# Surrogate-model predictions for real and hypothetical materials (not calculations)

Formula & Symmetry & System & Theory & Remark & Result \\
\hline
La5Sc9Zn6Ir5 & P2/m & - & ML-DFT-r2SCAN & - & estimated SOC-corrected band gap 0.00 eV \\
Nb2OF8 & P4mm & - & ML-r2SCAN+rVV10 shifted to the HSE06 gap & - & refractive index at a wavelength of 589 nm 1.66 \\
P63/mmc Sr(0001) on C2/c YNbO4(010) & - & - & ML-r2SCAN+rVV10 with HSE06 band edges & this method failed a lab check & barrier height ΦBp 4.71 eV \\
aluminum (111) in contact with yttrium oxide (110) (bixbyite type) & - & - & ML-r2SCAN+rVV10 & - & interface distance d_int 2.29 Å \\
Nb2Ga4FeCo2Pt20 & P4/mmm & - & ML-DFT-r2SCAN & - & interband contribution to ε2 at 1.5 eV 43.1 \\
KLaSe4 & P4/nbm & - & ML-r2SCAN+rVV10 shifted to the HSE06 gap & - & refractive index at a wavelength of 589 nm 2.86 \\
BaSr2CaO5 & I4/mcm & temperature: 300 K & ML-r2SCAN+U & - & % of heat-carrying phonon scattering from 4ph processes 15.2 \\
Bi14O20(SeO4) & Cm & Sn substitutional on Bi & ML-r2SCAN, against HSE06's band edges & - & distance of the deepest charge transition level from the closer band edge 1.50 eV \\
Ba2Ti3Sn7S8O48 & P-1 & - & ML-DFT-r2SCAN & - & band gap Eg neglecting spin-orbit coupling (r2SCAN) 2.91 eV \\
Y3Mg2GaAg3Rh3 & F-43m & - & ML-DFT-r2SCAN & - & volume-normalized absorption cross section of a small nanosphere in water (700–1350 nm) 6.07 μm²/μm³ \\
Sc2SbTe3 & Cm & - & ML-DFT-r2SCAN & - & θD 229 K \\
CuLa4O7 & P213 & - & ML-r2SCAN and HSE06 & - & intensity of the strongest IR band 2392 km/mol \\
Y2AlIn8 & P4/mmm & - & ML-DFT-r2SCAN & - & C11 83 GPa \\
BiGa7O12 & P-1 & temperature: 300 K & ML-DFT-r2SCAN & - & CV 2.72 MJ/(m³ K) \\
NiPtSi4 & Cmcm & - & ML-DFT-r2SCAN & - & unscreened plasma energy of the conduction electrons 4.55 eV \\
HfTaNbSn7 & Cmcm & - & ML-DFT-r2SCAN & - & interband contribution to ε2 at 0.5 eV 47 \\
LiCeF4 & I213 & - & ML-r2SCAN+U & - & widest gap in the phonon density of states 15 cm-1 \\
Na2Mn3Tc3O12 & C2/c & - & ML-r2SCAN+U and HSE06 & - & wavenumber ν̃ of the most intense IR line 597 cm-1 \\
Ru2N2O & Pbcn & - & ML-DFT-r2SCAN & - & modulus of elasticity 313 GPa \\
Ag2CaRuS4 & Pmn21 & - & ML-DFT-HSE06 & - & estimated min. direct gap 1.26 eV \\
GdMgCo & P-62m & - & ML-DFT-r2SCAN & - & density of states at the Fermi level 0.507 per eV per atom \\
Li8PtO6 & R-3 & - & ML-DFT-r2SCAN & - & modulus of elasticity 164 GPa \\
Ca2CuAu2 & C2/m & - & ML-DFT-r2SCAN & - & plasma frequency along the direction where it is highest 4.38 eV \\
Ti4AuGeC2 & P-6m2 & - & ML-DFT-r2SCAN & - & Im(ε) at 633 nm 17.3 \\